ML-GGA-PBEsol predicts that a (1 0 0)-oriented Ta₅GaSn₂ surface (I4/mcm) has a surface energy of 2.2 J/m2. ML-r²SCAN predicts that a (1 1 2̄)-oriented KY₃In₂Se₆ surface (C2/m) has a surface energy of 0.4 J/m2.